Machine-learning estimates, not calculations

HfSiO4 [I41/amd], As migration by the interstitial mechanism, zircon-type, charge +1
functional: ML-predicted r²SCAN
migration barrier: 0.7 eV

o-HfO<sub>2</sub> [Pca2<sub>1</sub>], phosphorus-oxygen pair (P<sub>Hf</sub>–O<sub>i</sub>)
functional: ML-predicted HSE
pairing energy for (P<sub>Hf</sub>–O<sub>i</sub>)<sup>-5</sup> from P<sub>Hf</sub><sup>-3</sup> + O<sub>i</sub><sup>-2</sup> (positive = bound): 0.06 eV

anatase TiO2 [I41/amd], La on Ti's site next to Zn on Ti's site
functional: ML-predicted HSE
remark: shallow levels aren't counted
E(+1/0) - E<sub>VBM</sub>: 0.94 eV

α-GaN, complex of a scandium substitutional on gallium and interstitial vanadium
functional: ML-estimated HSE
pairing energy for neutral pair from neutral constituents (positive = bound): 0.49 eV

3C-SiC [F-43m], nitrogen-phosphorus pair (N<sub>Si</sub>–P<sub>Si</sub>)
functional: ML-predicted HSE
pairing energy for (N<sub>Si</sub>–P<sub>Si</sub>)<sup>0</sup> from N<sub>Si</sub><sup>0</sup> + P<sub>Si</sub><sup>+1</sup> + e⁻ (positive = bound): 0.57 eV

β-Si3N4 [P63/m], I on N's site next to Zr on Si's site
functional: estimated HSE
remark: shallow levels aren't counted
E(0/-1) - E<sub>VBM</sub>: 4.62 eV

InGaZnO4 [P2/m], Si on Ga's site next to Ta on In's site, an ordered alloy
functional: estimated HSE
pairing energy for neutral pair from neutral constituents (positive = bound): -0.41 eV

hexagonal La<sub>2</sub>O<sub>3</sub> [P-3m1], germanium-lutetium pair (Ge<sub>La</sub>–Lu<sub>La</sub>)
functional: ML-estimated HSE
remark: shallow levels aren't counted
E(+2/+1) - E<sub>VBM</sub>: 0.56 eV